Predictions of a model fitted to DFT for known or invented materials (not first-principles results).

According to ML-r2SCAN, SrCr2TeO6 (space group C2/c, #15) has a polaron mass for electrons of 8.3 m₀. At the ML-r2SCAN level, Cs3ReO5 (space group Cmcm) shows a polaron mass for electrons of 7.3 m₀. At the ML-r2SCAN level, Sr2As2O7 (space group P-1) shows a polaron mass for electrons of 0.93 m₀. At the ML-r2SCAN level, ordered Cs4Si0.5Ge0.5O4 (space group P-43n, #218) shows a polaron mass for electrons of 0.83 m₀. According to ML-r2SCAN, perovskite gadolinium orthogallate has a polaron mass for electrons of 0.61 m₀. According to ML-r2SCAN, Ra2BiTaO6 (space group R-3, #148) has a polaron mass for electrons of 0.85 m₀. At the ML-r²SCAN+rVV10 and r²SCAN level, NaBaAsS3 (space group P21/c, #14) shows a polaron mass for electrons of 1.24 m₀. According to ML-r2SCAN, KTa2AgO6 (space group P-1, #2) has a polaron mass for electrons of 1.92 m₀. According to ML-r2SCAN, ZrVO4 (space group Cm, #8) has a polaron mass for electrons of 4.5 m₀. According to ML-r²SCAN+rVV10 and r²SCAN, Cs2Lu3TlGe3Se9 (space group C2/m) has a polaron mass for electrons of 0.78 m₀. At the ML-r2SCAN level, Mg3Al3Ge2SbS14 (space group P321) shows a polaron mass for electrons of 1.01 m₀. According to ML-r²SCAN+rVV10 and r²SCAN, ordered GaSi0.875Sn0.125AgS4 (space group P63mc, #186) has a polaron mass for electrons of 0.404 m₀. According to ML-r²SCAN+U, MgSbO2Cl (space group P21/m, #11) has a polaron mass for electrons of 1.84 m₀. At the ML-r²SCAN+rVV10 and r²SCAN level, BaSr2Te3 (space group P-3m1) shows a polaron mass for electrons of 0.49 m₀. At the ML-r2SCAN level, YSc(AsO4)2 (space group I-4m2, #119) shows a polaron mass for electrons of 0.88 m₀. According to ML-r2SCAN, Na3GeCl7 (space group Cm, #8) has a polaron mass for electrons of 1.92 m₀.